Estimated by a model fitted to DFT

1. NiSi3P4(102) covered by orthorhombic BiVO4(010): ML-estimated r²SCAN+rVV10 ideal work of separation 0.78 J/m²
2. NaBr(100) covered by SrTe(100): ML-estimated r²SCAN+rVV10 ideal work of separation 0.23 J/m²